According to ML-DFT-r2SCAN, AlVO4 (aluminum vanadate) in I-43d has a mean electron mass of 4.4 electron masses. According to ML-r²SCAN+rVV10, Y5H17C14N5ClO9 in P21 has a mean electron mass of 7.1 electron masses. According to ML-r²SCAN+rVV10, AgCuLi3NaSb2 in Pmm2 has a mean electron mass of 0.32 electron masses. According to ML-DFT-r2SCAN, Sr3Nb4CdN4O8 in I4cm has a mean electron mass of 0.44 electron masses. According to ML-DFT-r2SCAN, Rb2PAuSeS3 in P-1 has a mean electron mass of 0.74 electron masses. According to ML-r²SCAN+rVV10, C12H11FN2O8 in C2/c has a mean electron mass of 7.0 electron masses. At the ML-r²SCAN+rVV10 level, Rb2Pd3Se4 in Fmmm shows a mean electron mass of 0.82 electron masses. At the ML-DFT-r2SCAN level, K2W(VO4)2 in P-3 shows a mean electron mass of 6.6 electron masses. According to ML-r²SCAN+rVV10, H14O4P2Se18 in P-1 has a mean electron mass of 1.37 electron masses. According to ML-r²SCAN+rVV10, F3H22OPS12 in Cc has a mean electron mass of 3.1 electron masses. According to ML-DFT-r2SCAN, CdMgS8Sc4 in F-43m has a mean electron mass of 0.49 electron masses. According to ML-r²SCAN+rVV10, La3NTe3 in P21/c has a mean electron mass of 0.98 electron masses. At the ML-DFT-r2SCAN level, O4SnTi in Pc shows a mean electron mass of 1.68 electron masses. According to ML-DFT-r2SCAN, Er2MnS4 in Cmc21 has a mean electron mass of 0.59 electron masses. At the ML-DFT-r2SCAN level, CaCd2F9KRb2 in C2221 shows a mean electron mass of 0.57 electron masses. According to ML-DFT-r2SCAN, Ra5Y8Zn4O21 in I4/m has a mean electron mass of 1.50 electron masses. According to ML-DFT-r2SCAN, Ag3CaF24Ti4Tl3 in P3 has a mean electron mass of 33 electron masses. At the ML-DFT-r2SCAN level, CuMgO6Si2 in C2/c shows a mean electron mass of 19.9 electron masses. According to ML-DFT-r2SCAN, Cs5ErHfO24W6 in R-3c has a mean electron mass of 4.0 electron masses. According to ML-r²SCAN+U, ZnMn2O2(AsO4)2 in P1 has a mean electron mass of 1.85 electron masses. At the ML-r²SCAN+rVV10 level, C22H13BrO2 in P63/m shows a mean electron mass of 5.4 electron masses. According to ML-r²SCAN+U, BeMnO6Si2 in C2/c has a mean electron mass of 0.50 electron masses. At the ML-r²SCAN+U level, Li2O8TaV2Zn2 in R3m shows a mean electron mass of 3.2 electron masses. According to ML-r²SCAN+U, ordered Ba0.5Ca0.5F3 in C2/m has a mean electron mass of 9.7 electron masses. At the ML-HSE06 with spin-orbit coupling where it matters, over all directions level, K3InS3 in C2/m shows a mean electron mass of 0.38 electron masses. At the ML-DFT-r2SCAN level, B2O6RaSn in R-3 shows a mean electron mass of 0.61 electron masses. At the ML-r²SCAN+rVV10 level, C6H6I2N2O in P-1 shows a mean electron mass of 3.6 electron masses. According to ML-DFT-r2SCAN, Ga6B5C2S15F7 in I-42m has a mean electron mass of 1.31 electron masses. According to ML-r²SCAN+rVV10, Br4PtTl2 in I4/mmm has a mean electron mass of 0.50 electron masses. According to ML-r²SCAN+U, Ba2MgO5Ti in Ima2 has a mean electron mass of 1.79 electron masses. At the ML-r²SCAN+rVV10 level, C18H16ClFO in P21 shows a mean electron mass of 6.7 electron masses. According to ML-r²SCAN, without spin-orbit coupling, over all directions, Ca2LaIO3 in P1 has a mean electron mass of 0.83 electron masses.